Surrogate-model predictions

We ran ML-DFT-HSE06 on an Ag–C defect pair (Ag_{Zn}–C_{Zn}) in zinc-blende ZnS (remark: shallow levels aren't counted) and found that its trap level Et − Ev (2+/+) is 0.01 eV.
When a C–O defect pair (Cᵢ–Oᵢ) in beta-Ga₂O₃ is calculated with estimated DFT-HSE06 (remark: shallow levels aren't counted), the trap depth Ec − Et (−/2−) is 0.02 eV.
When an In–Si defect pair (In_{B}–Si_{B}) in hexagonal BN is calculated with ML-DFT-HSE06, the complex binding energy (Fermi level at the valence band maximum, > 0 is attractive) is -0.03 eV.
We ran ML-DFT-HSE06 on a vacancy–Cu defect pair (V_{O}–Cuᵢ) in wurtzite BeO [P6₃mc] (remark: shallow levels aren't counted) and found that its trap level Et − Ev (4+/3+) is 1.54 eV.
When As on C's site next to interstitial Cl in C [Fd-3m] is calculated with surrogate DFT-HSE06, the complex binding energy (As_{C}⁺ + Clᵢ⁻ ⇌ (As_{C}–Clᵢ)⁰, > 0 is attractive) is 1.73 eV.
When a Li–S defect pair (Li_{Al}–S_{O}) in alpha-Al₂O₃ is calculated with surrogate DFT-HSE06 (remark: shallow levels aren't counted), the trap level Et − Ev (2+/0) is 2.07 eV.
When Nb on Ga's site next to interstitial Li in wurtzite GaN [P63mc] is calculated with ML-DFT-HSE06 (remark: shallow levels aren't counted), the trap level Et − Ev (3+/2+) is 1.61 eV.
When an Ag–Si defect pair (Ag_{C}–Si_{C}) in 4H-SiC is calculated with ML-estimated DFT-HSE06, the complex binding energy (Ag_{C}⁺ + Si_{C}⁰ ⇌ (Ag_{C}–Si_{C})⁺, > 0 is attractive) is 0.91 eV.
When migration of the As interstitial in tetragonal TiSrO₃ [I4/mcm] (net charge +5) is calculated with ML-estimated DFT-r2SCAN, the migration barrier is 1.56 eV.
We ran surrogate DFT-HSE06 on Na on In's site next to Sn on In's site in InGaZnO4 [P2/m] (an ordered alloy) (remark: shallow levels aren't counted) and found that its trap level Et − Ev (0/−) is 0.62 eV.
When a Ge–Na defect pair (Ge_{Si}–Na_{Si}) in quartz (SiO₂) [P3₂21] is calculated with ML-estimated DFT-HSE06, the complex binding energy (Fermi level at the valence band maximum, > 0 is attractive) is 0.44 eV.
We ran surrogate DFT-HSE06 on an I–P defect pair (I_{O}–P_{O}) in ZnO and found that its complex binding energy (I_{O}²⁺ + P_{O}⁺ ⇌ (I_{O}–P_{O})³⁺, > 0 is attractive) is 0.27 eV.
When a C–C defect pair (C_{Ga}–C_{Ga}) in GaSb is calculated with ML-estimated DFT-HSE06, the complex binding energy (neutral defects, > 0 is attractive) is 0.76 eV.
We ran surrogate DFT-r2SCAN on Zr migration by the interstitial mechanism in Cu2O [Pn-3m] (cuprite, charge +4) and found that its migration barrier is 1 eV.
We ran ML-predicted DFT-HSE06 on a Li–Si defect pair (Li_{W}–Si_{W}) in 2H-WS₂ [P6₃/mmc] and found that its complex binding energy (Li_{W}⁰ + Si_{W}⁰ ⇌ (Li_{W}–Si_{W})⁰, > 0 is attractive) is 0.95 eV.
We ran ML-predicted DFT-HSE06 on Te on O's site next to a vacancy of Si in HfSiO4 [I41/amd] (remark: shallow levels aren't counted) and found that its trap level Et − Ev (3+/2+) is 1.4 eV.